None of the values below was calculated or measured; each is a machine-learned estimate of what the named method would yield. Some random noise has been added.

For the As2SbV cluster in Si (Fd-3m), the cluster binding energy (isolated neutral vacancy and dopants minus the neutral cluster) at the ML-HSE06 level of theory is 4.97 eV.
Evaluating the pair binding energy (neutral charge states, negative if unbound) for a substitutional Y atom as a nearest neighbour of one Ru atom in place of a host Ge atom in Ge with ML-HSE06 gives 1.61 eV.
The ML-HSE06 number for the association energy (energy released on pairing, with all species neutral) of SiGe (F-43m) with Ba on the Ge sublattice sitting right next to the Ba-on-Si substitution is about 2.66 eV.
ML-HSE06 association energy (energy released on pairing, with all species neutral) for the Na interstitial directly beside substitutional Mg on the Si site in SiGe: 1.78 eV.
With the ML-HSE06 functional, the trap binding energy (last interstitial only, all species neutral, positive if trapped) for the defect in silicon made by adding an interstitial Fe atom to the ZnV cluster works out to 2.9 eV.
The ML-HSE06 prediction for the binding energy of substitutional Mg on the Ge site and F at an interstitial site in adjacent positions in the SiGe, ordered as zinc blende (the real alloy is random) lattice (remark: all defects neutral) is 1.8 eV.
For a system consisting of the vacancy-centred C4V cluster in Si after capturing the F interstitial, the ML-HSE06 interstitial trapping energy (energy before capture minus energy after, neutral charge states throughout) is 1.71 eV.
With the ML-HSE06 functional, the neutral-pair binding energy (positive when the pair is more stable than its separate neutral parts) for an interstitial Ag atom adjacent to the Hf-on-Ge substitution in SiGe works out to 2.1 eV.
Property: binding energy; system: a defect pair in SiGe, ordered as zinc blende (the real alloy is random) with an extra W atom between lattice sites next to Ag occupying one Ge site (remark: all defects neutral); ML-HSE06 value: 1.4 eV.
According to ML-HSE06, the defect-pair binding energy (all species neutral, positive for attraction) for a pair of adjacent defects in SiGe, ordered as zinc blende (the real alloy is random) comprising interstitial Cu and Co occupying one Ge site equals 1.4 eV.
The ML-HSE06 value of the incremental binding energy (separate cluster and interstitial minus the combined complex, all neutral) for one Fe atom in an interstitial position added to a vacancy with four Sb on neighbouring lattice sites in silicon is 1.29 eV.
Next is a single Zr atom replacing Ge paired with the Pt interstitial at nearest-neighbour distance in SiGe, ordered as zinc blende (the real alloy is random), where ML-HSE06 puts the neutral-pair binding energy (positive when the pair is more stable than its separate neutral parts) at about 2.8 eV.
